Machine-learning estimates, not calculations

| Compound | Symmetry | System | Method | Remark | Result |
|---|---|---|---|---|---|
| HfZrO4 | Pc | nearest-neighbour configuration of the P-on-Hf substitution and As on the Zr sublattice, an ordered alloy | estimated HSE06 | shallow levels aren't counted | thermodynamic charge transition level (-4/-6) from the valence band 5.33 eV |
| wurtzite AlN | P63mc | nearest-neighbour pair of the S_N substitutional defect and P at a site normally held by N | surrogate HSE06 | shallow levels aren't counted | +3/+2 thermodynamic level (from VBM) 0.22 eV |
| monoclinic HfO2 | - | Be atom occupying a Hf site next to a La_Hf substitution | surrogate HSE06 | - | binding energy with pair and constituents neutral 1.95 eV |
| InGaZnO4 | P2/m | nearest-neighbour pair of Mg at a site normally held by Ga and a single Hf atom replacing Zn, an ordered alloy | ML-estimated HSE06 | - | equilibrium binding energy at the conduction band's bottom 0.77 eV |
| zinc-blende ZnSe | - | complex of indium in place of one zinc atom and phosphorus in place of one selenium atom | ML-predicted HSE06 | - | binding energy (attraction positive) for In_Zn(+1) + P_Se(-1) → In_Zn–P_Se(0) 0.73 eV |
| ZnO | P63mc | Cu migration by the vacancy mechanism, wurtzite, on Zn's site, paired with a vacancy of Zn, charge -3 | surrogate r2SCAN | - | diffusion barrier 1.39 eV |
| α-quartz SiO2 | - | interstitially diffusing Ga [0] | ML-HSE06 | - | migration barrier 0.54 eV |
| CuAu-I ordered InGaAs2 | - | empty As lattice site with an empty As lattice site as its nearest neighbour, an ordered alloy | ML-predicted HSE06 | shallow levels aren't counted | transition level above valence band (+1/0) 0.55 eV |
| zinc-blende GaAs | F-43m | Si on Ga's site next to interstitial Be | surrogate HSE06 | - | binding energy evaluated at the conduction band's bottom 0.4 eV |
| h-BN | P63/mmc | interstitial H immediately neighbouring one Mn atom in an interstitial position | ML-estimated HSE06 | - | defect-pair binding energy for H_i(+1) + Mn_i(+2) → H_i–Mn_i(+3) -1.68 eV |
| θ-Al2O3 | C2/m | complex of Li at an Al site and a Mg atom occupying an Al site | surrogate HSE06 | - | binding energy (Fermi level at mid-gap) -1.07 eV |
| baddeleyite (ZrO2) | - | substitutional Sb on the Zr site paired with Cl at an interstitial site at nearest-neighbour distance | ML-HSE06 | - | binding energy of the +3 complex -0.29 eV |
| SnO | P4/nmm | C in interstitial configuration, q = 0, tetragonal | surrogate r2SCAN | - | migration barrier 1.37 eV |
| tetragonal rutile SnO2 | - | one Ca atom in place of a host Sn atom with one Ge atom in place of a host Sn atom as its nearest neighbour | ML-estimated HSE06 | shallow levels aren't counted | transition level above valence band (+1/0) 0.51 eV |
| wurtzite GaN | P63mc | one Cl atom in place of a host N atom and the N interstitial side by side | estimated HSE06 | - | binding energy of the +1 complex 1.62 eV |
| beta-Ga2O3 | - | substitutional chlorine on the oxygen sublattice paired with lithium at a gallium site | estimated HSE06 | - | binding energy with the Fermi level at mid-gap 1.67 eV |